These calculated values have been blurred a little, so none is exact

zinc sulfide (space group F-43m), Cl diffusing interstitially, zinc-blende, 1+ charge state by approximate r²SCAN => migration barrier for 3D percolation 0.56 eV
titanium dioxide (space group P42/mnm), diffusion of Ti-site Sc via Ti vacancies, rutile, 5- charge state by approximate r²SCAN (remark: The guest and the vacancy have formal charges of one sign, so they may repel, and be kept together only by the definition) => migration barrier for 3D percolation 1.76 eV
strontium titanate (space group I4/mcm), N diffusing interstitially, tetragonal, 1- charge state by approximate r²SCAN => migration barrier for 3D percolation 1.24 eV
cadmium telluride (space group F-43m), Co diffusing interstitially, zinc-blende, 2+ charge state, unpaired electrons: 3 by approximate r²SCAN => migration barrier for 3D percolation 0.34 eV
silicon (space group Fd-3m), vanadium diffusing interstitially, diamond-cubic, neutral charge state, unpaired electrons: 1 by approximate HSE06 (remark: If the spin changes on the way, to 5 unpaired electrons, the barrier in r2SCAN could be as low as 1.18 eV; In HSE06 the form with 5 unpaired electrons is 0.09 eV lower, and its own barrier is 1.00 eV; If the spin changes on the way, to 3 unpaired electrons, the barrier in r2SCAN could be as low as 1.38 eV; If the spin changes on the way, to 3 unpaired electrons, the barrier in HSE06 could be as low as 1.12 eV) => migration barrier for 3D percolation 1.72 eV
beryllium oxide (space group P63mc), W diffusing interstitially, wurtzite, 2+ charge state, unpaired electrons: 2 by approximate r²SCAN => migration energy for two-dimensional diffusion in the (0 0 1) plane 1.17 eV
tin dioxide (space group P42/mnm), Ag diffusing interstitially, rutile, 2+ charge state, unpaired electrons: 1 by approximate r²SCAN => migration barrier along [0 0 1] 0.22 eV
YAG (space group Ia-3d), Cr diffusing interstitially, garnet, 3+ charge state, unpaired electrons: 3 by approximate HSE06 => migration barrier for 3D percolation 1.79 eV
germanium dioxide (space group P42/mnm), diffusion of O-site F via O vacancies, rutile, 3+ charge state by approximate HSE06 (remark: The guest and the vacancy have formal charges of one sign, so they may repel, and be kept together only by the definition) => migration barrier along [0 0 1] 1.98 eV
zinc telluride (space group F-43m), S diffusing interstitially, zinc-blende, 2- charge state by approximate HSE06 => migration barrier for 3D percolation 1.07 eV
SiGe (space group F-43m), H diffusing interstitially, ordered zinc-blende, 1+ charge state by approximate r²SCAN => migration barrier for 3D percolation 0.67 eV
zinc selenide (space group F-43m), F diffusing interstitially, zinc-blende, 1- charge state by approximate r²SCAN => migration barrier for 3D percolation 1.58 eV